Rough figures, taken from calculations and perturbed at random.

In the approximate r2SCAN description of Tc in Ag at 550 K, the segregation energy at the deepest site is -0.1 eV.
With exchange and correlation described by approximate r2SCAN, the segregation energy at the deepest site for Cl in the Ti matrix (T = 800 K) is about -0.3 eV.
The segregation energy at the deepest site obtained with approximate r2SCAN for H in Ta at 500 K is -0.30 eV.
Property: segregation energy at the deepest site; system: Co in the Cu matrix (T = 550 K); approximate r2SCAN value: about 0.0 eV.
What does approximate r2SCAN give for the segregation energy at the deepest site of Sb in Ag at 600 K? -0.22 eV.
